La$_{0.5}$Bi$_{0.5}$Al$_{0.5}$Sc$_{0.5}$O$_3$/KNbO$_3$, coherently strained to (001)-oriented SrTiO$_3$ by an ML model of a dielectric-dependent hybrid with spin–orbit coupling (remark: this method failed a lab check) → band offset VBM(La$_{0.5}$Bi$_{0.5}$Al$_{0.5}$Sc$_{0.5}$O$_3$) − VBM(KNbO$_3$) 0.89 eV
NaTaO$_3$/LaAlO$_3$, coherently strained to (001)-oriented CaTiO$_3$ by an ML model of a dielectric-dependent hybrid with spin–orbit coupling (remark: this method failed a lab check) → band offset VBM(NaTaO$_3$) − VBM(LaAlO$_3$) -0.35 eV
β-Al$_{1.25}$Ga$_{0.75}$O$_3$/β-Al$_{1.25}$In$_{0.5}$Ga$_{0.25}$O$_3$, coherently strained to (001)-oriented β-AlIn$_{0.5}$Ga$_{0.5}$O$_3$ by an ML model of a dielectric-dependent hybrid with spin–orbit coupling (remark: this method failed a lab check) → band offset VBM(β-Al$_{1.25}$Ga$_{0.75}$O$_3$) − VBM(β-Al$_{1.25}$In$_{0.5}$Ga$_{0.25}$O$_3$) -0.03 eV
β-Al$_{0.25}$In$_{0.25}$Ga$_{1.5}$O$_3$/β-Al$_{0.75}$Ga$_{1.25}$O$_3$, coherently strained to ($\bar{2}$01)-oriented β-AlIn$_{0.25}$Ga$_{0.75}$O$_3$ by an ML model of a dielectric-dependent hybrid with spin–orbit coupling (remark: this method failed a lab check) → band offset VBM(β-Al$_{0.25}$In$_{0.25}$Ga$_{1.5}$O$_3$) − VBM(β-Al$_{0.75}$Ga$_{1.25}$O$_3$) 0.25 eV